Note: every value here is a machine-learned estimate of the named method's result; none was calculated or measured. Some random noise has been added.

The value we adopt for the ML-r2SCAN interfacial segregation energy of C occupying one Si site at the interface between NiGe and SiGe(001) (remark: an idealized interface) is 0.32 eV.
Density functional theory with ML-r2SCAN puts the interfacial segregation energy for interstitial Pt at an interface site in the VRh3/SiGe(001) stack (remark: an idealized interface) at -2.0 eV.
For an interface between Hf and Si(110) containing a substitutional Be atom (remark: an idealized interface), ML-r2SCAN gives the segregation energy (best interface site versus semiconductor bulk, negative values favour pile-up) as -2.13 eV.
Result for C at a site normally held by Ge at the interface of Ir2Si on Ge(001) (remark: an idealized interface), ML-r2SCAN level, segregation energy (final minus initial energy as the dopant leaves the semiconductor interior for the best interface site): -0.17 eV.
This section concerns NiGe on SiGe(001) with the Te_Si substitutional defect at the interface (remark: an idealized interface), whose interfacial segregation energy in ML-r2SCAN is about -1.82 eV.
The predicted energy of segregation (dopant at the optimal interface site minus dopant in the semiconductor) for interstitial Ni where V3Sn (relaxed from COD 1540204) meets Si(111) (remark: an idealized interface), using ML-r2SCAN, is -1.7 eV.
With exchange and correlation described by ML-r2SCAN, the interface segregation energy (referenced to the dopant inside the semiconductor, negative if the best interface site attracts it) for an interface between PdSn4 and Si(110) containing the Al_i defect (remark: an idealized interface) is -2.7 eV.
The ML-r2SCAN number for the interface segregation energy of the Sn (white tin)/Si(001) heterointerface hosting the Sc interstitial (remark: an idealized interface) is about -1.9 eV.
According to ML-r2SCAN, the interface segregation energy (lowest-energy interface site minus semiconductor bulk site) for K on Si(001) with As on a host lattice site at the interface (remark: an idealized interface) equals about -1.4 eV.
The interfacial segregation energy for Pd on SiGe(110) with an extra Mn atom between lattice sites at the interface (remark: an idealized interface), according to ML-r2SCAN, is -2.5 eV.
According to ML-r2SCAN, the segregation energy (best interface site versus semiconductor bulk, negative values favour pile-up) for one P atom in place of a host Ge atom at the boundary between Ge(110) and a film of Sr5Ge3 (remark: an idealized interface) equals -1.9 eV.
[ML-r2SCAN] The segregation energy (dopant energy at the best interface site minus that inside the semiconductor) for an interstitial Sc atom at an interface site in the Mo (bcc)/Ge(110) stack (remark: an idealized interface) is -2.7 eV.
Estimated bulk-to-interface segregation energy for a single Ag interstitial placed at the ZrGe (FeB type)-on-Ge(001) interface (remark: an idealized interface) (ML-r2SCAN): -1.9 eV.
Property: minimum segregation energy (interface minus semiconductor interior, at the most favourable site); system: the Li interstitial at the interface that Si(110) forms with ZrSi2 (remark: an idealized interface); ML-r2SCAN value: -1.1 eV.
The entry for an extra Mn atom between lattice sites at an interface site in the VN/Si(111) stack (remark: an idealized interface) records the ML-r2SCAN segregation energy (final minus initial energy as the dopant leaves the semiconductor interior for the best interface site) as -0.9 eV.
The ML-r2SCAN result for the segregation energy (best interface site versus semiconductor bulk, negative values favour pile-up) of one Mn atom in an interstitial position at the buried interface of Zr2Si (relaxed from COD 2310931)-covered Ge(111) (remark: an idealized interface) is -3.21 eV.
In the ML-r2SCAN description of an extra W atom between lattice sites where TiC (rock salt) meets Ge(111) (remark: an idealized interface), the segregation energy is -3.3 eV.
